Machine-learning estimates, not calculations

| formula | method | separation work [J m⁻²] |
|---|---|---|
| R-3m RbYS2(0001) on P-3m1 Mg3Sb2(0001) | ML-predicted r²SCAN+rVV10 | 0.67 |
| CsCl-type HoHg(110) deposited on CsCl-type TbZn(110) | ML-predicted r²SCAN+rVV10 | 2.44 |